Neural-network predictions:

Task: estimate the ML-HSE06 result for NbNi2S3 (P21/m).
Answer: predicted band gap 0.00 eV